# Neural-network predictions for real and hypothetical materials (not calculations)

## monoclinic LiTlCd$_3$Zn$_7$Co$_2$S$_{13}$ (space group #8), at 300 K
ML-r²SCAN results
isotopically pure lattice thermal conductivity: 2.5 W/(m K)

## LiBeSbO4 (space group Pnma), (011) surface
ML-r²SCAN results
surface energy: 1.1 J/m2

## cubic CaLa$_3$Cu$_{10}$Ru$_3$ (space group #216)
ML-r²SCAN results
estimated band gap: 0.0 eV

## Sc8CoSn2 (space group Immm), Sc and Sn on each other's sites, charge: 0
ML-r²SCAN results
energy to exchange two nearby atoms: 1.7 eV

## orthorhombic Ag$_3$Au$_6$Al (space group #47)
ML-r²SCAN results
estimated band gap: 0.0 eV

## amorphous germanium-arsenic-tellurium-selenium (15 at.% Ge, 10 at.% As, 40 at.% Te and 35 at.% Se)
ML-r2SCAN+D3 results
remark: a learned potential made the glass
estimated gap without tail states: 1.2 eV

## dicalcium nitride on a 3C-SiC (100) substrate
ML-r2SCAN with HSE06 band edges results
remark: this method failed a lab check
electron barrier: 0.6 eV

## K2CeAcSe4 (space group P2/m), Ce migration by the vacancy mechanism, charge: 2, path: the easiest
ML-r2SCAN on a learned potential's paths results
migration barrier: 2.1 eV

## NbMnB (space group Cmcm), (111) surface
ML-r²SCAN results
surface energy: 2.8 J/m2

## amorphous nickel-tantalum-boron (60 at.% Ni, 19 at.% Ta and 21 at.% B)
ML-r²SCAN results
remark: a learned potential made the glass
density: 11.0 g/cm³

## Na4CdSi2Se6 (space group C2)
ML-r²SCAN results
hole mass: 2.1 m_e

## orthorhombic ScAgSn (space group #46), (0 1 0) facet
ML-r2SCAN+rVV10 results
surface energy: 1.4 J/m2

## orthorhombic KCd$_2$CrF$_8$ (space group #65)
ML-r2SCAN+U results
mean electron mass: 0.8 m_e

## Ba5Mn5O14 (space group Ama2)
ML-HSE results
estimated band gap: 3.1 eV

## rhombohedral LaScTe$_3$ (space group #160), neutral missing Te atom (v$_{Te}$), Te-rich
ML-r2SCAN+rVV10 results
defect formation energy: 3.1 eV

## amorphous Zr$_{24}$Ta$_8$O$_{68}$
ML-r2SCAN+rVV10 results
remark: a learned potential made the glass
formation energy: -3.5 eV/atom